Surrogate-model predictions

With estimated DFT-HSE06, we obtain for B_Hf-Ca_Hf in hafnium dioxide in Pca2_1, no. 29 (remark: shallow levels aren't counted) a (-/3-) thermodynamic transition level above the valence band edge of 1.84 eV.
Calculations on Sc_Si-Mn_i in 4H-carborundum with ML-estimated DFT-HSE06 (remark: shallow levels aren't counted) yield a (+/0) thermodynamic transition level above the valence band edge of 1.65 eV.